According to ML-DFT-r2SCAN, Sc2AgIn (space group Fm-3m) has an interband ε2 (3 eV) of 10. According to ML-DFT-r2SCAN, LaPdAgIn (space group R3m) has an interband ε2 (3 eV) of 9. According to ML-DFT-r2SCAN, TaMoIrPd (space group Pmmm) has an interband ε2 (3 eV) of 24. According to ML-DFT-r2SCAN, Th$_2$Rh$_6$BC (space group Fm$\bar{3}$m) has an interband ε2 (3 eV) of 18. According to ML-DFT-r2SCAN, MgPt$_4$Zn$_2$Sn (space group P4/mmm) has an interband ε2 (3 eV) of 11. According to ML-DFT-r2SCAN, SrBe$_3$As (space group P4mm) has an interband ε2 (3 eV) of 10. According to ML-DFT-r2SCAN, SrGa$_2$ZnAl (space group R$\bar{3}$m) has an interband ε2 (3 eV) of 20. At the ML-DFT-r2SCAN level, Sc$_2$VCu$_2$Sn$_2$Pt$_{12}$ (space group P$\bar{6}$) shows an interband ε2 (3 eV) of 16.